Estimates for ideal, clean interfaces

When CaNb<sub>2</sub>O<sub>6</sub>(010) on Zn<sub>2</sub>PN<sub>3</sub>(100) is calculated with ML-r2SCAN+rVV10, the work of separation per unit area is 1.6 J/m2.
We ran ML-r2SCAN+rVV10 on Ag(111) on Bi<sub>2</sub>Ru<sub>2</sub>O<sub>7</sub>(110) and found that its work of separation per unit area is 1.4 J/m2.
When TiGe<sub>2</sub>(111) on MgCN<sub>2</sub>(01-12) is calculated with ML-r2SCAN+rVV10 (remark: this method failed a lab check: work of separation), the work of separation per unit area is 0.3 J/m2.
When P-31c Ti6O(10-10) on P4/nmm InBi(001) is calculated with ML-r2SCAN+rVV10, the work of separation per unit area is 2.5 J/m2.
We ran ML-r2SCAN+rVV10 on Pm-3m ScPd3(111) on R-3m SrNiF6(11-20) (remark: this method failed a lab check: work of separation) and found that its work of separation per unit area is 3 J/m2.
We ran ML-r2SCAN+rVV10 on GaAs(111)B on hexagonal CdS(0001)B and found that its work of separation per unit area is 0.9 J/m2.
When Na(110) deposited on V<sub>2</sub>O<sub>5</sub>(001) is calculated with ML-r2SCAN+rVV10 (remark: this method failed a lab check: a work of adhesion's change between two substrates), the interface separation energy is 2.1 J/m2.
We ran ML-r2SCAN+rVV10 on P-3m1 Sb2Te(0001) on P-6m2 GaSe(0001) (remark: this method failed a lab check: work of separation) and found that its work of separation per unit area is 0.2 J/m2.
When MgSiAs<sub>2</sub>(101) on SrF<sub>2</sub>(110) is calculated with ML-r2SCAN+rVV10, the work of separation per unit area is 0.7 J/m2.
We ran ML-r2SCAN+rVV10 on P-4m2 Si3Ge(112) [diamond structure (110)] on P63mc GaN(11-20) and found that its work of separation per unit area is 2.4 J/m2.
We ran ML-r2SCAN+rVV10 on LiPb(01-12) on FeAl<sub>6</sub>(100) and found that its work of separation per unit area is 1.3 J/m2.
We ran ML-r2SCAN+rVV10 on hexagonal NbN(10-10) on Na(110) and found that its work of separation per unit area is 1.4 J/m2.
We ran ML-r2SCAN+rVV10 on Y<sub>3</sub>TaO<sub>7</sub>(010) on In<sub>2</sub>S<sub>3</sub>(001) and found that its work of separation per unit area is 0.9 J/m2.
When Cr<sub>3</sub>C<sub>2</sub>(001) on NiSb(0001) is calculated with ML-r2SCAN+rVV10, the work of separation per unit area is 3.9 J/m2.
We ran ML-r2SCAN+rVV10 on HfH<sub>2</sub>(112) on ScAlN<sub>2</sub>(110) [wurtzite (10-10)] (remark: this method failed a lab check: work of separation) and found that its work of separation per unit area is 3 J/m2.
When GaSb(110) on cubic GaN(110) is calculated with ML-r2SCAN+rVV10, the work of separation per unit area is 1.3 J/m2.